| Crystal | Symmetry | Case | Functional | Remark | Result |
|---|---|---|---|---|---|
| KLaSn2Te2O12 | #149 | - | ML-r2SCAN | - | shear modulus 36.6 GPa |
| Ge4SSe3 | #31 | (010) surface plane | ML-r2SCAN+rVV10 | - | surface energy σ 0.26 J/m^2 |
| amorphous SiO2/HfO2 with an oxide layer of 75% Cs and 25% Sc | - | - | ML-r2SCAN | a learned potential made the glass; this method failed a lab check; the HfO2 is largely crystalline | threshold voltage shift -1.746 V |
| La3Mn3CoPt2 | #14 | - | ML-r2SCAN | - | intraband plasma frequency 1.85 eV |
| Hf3Be on an a-ZrO2 substrate | - | - | ML-r2SCAN | a learned potential made the glass; this method failed a lab check | effective work function of the metal on the dielectric 3.70 eV |
| CeYPaO6 | #44 | (100) surface plane | ML-r2SCAN | - | surface energy σ 1.16 J/m^2 |
| Hf7ZrO16 | #1 | substitutional hydrogen on the oxygen site (HO) | ML-HSE06 | further charges may be stable | (0/−) acceptor level above the valence band 5.21 eV |
| HfZr2N | #36 | - | ML-r2SCAN | - | bulk resistivity at room temperature 61 micro-ohm cm |
| LuTaO4 | C2/c | - | ML-HSE06 | - | static relative permittivity 18.7 |
| Sr2Ga5In8 | #166 | - | ML-r2SCAN | - | estimated electronic band gap 0.00 eV |
| VIr on InGaP2(110) | - | - | ML-r2SCAN | - | interface energy per unit area 0.85 J/m^2 |
| LiMgGa2 | F-43m | (110) surface | ML-r2SCAN+rVV10 | - | work function Φ 3.96 eV |